Estimates, from a fitted model

For each compound: ML-estimated volume per atom V₀ [Å³]; ML-estimated shear modulus [GPa]; ML-estimated Debye temperature [K]; ML-estimated coefficient of linear thermal expansion [10⁻⁶/K]
Ba₂PrC₃O₉F 13.6 32.5 363 19.0
Rb3TmCr3O12 17.6 15.4 257 22.5
FeAsH₄ClNO₄ 11.5 15.4 316 17.8
K6Na9Al4As9 26 14.7 257 26.7
NdLa5IO11 16.5 51 356 11.8
LiMg₄Mo₅O₂₀ 13.7 31.9 409 11.3
K₂CaTe₂O₈ 14.8 39.9 399 15.3
ZnAl₆Pb₅O₁₅ 15.1 34.1 315 7.1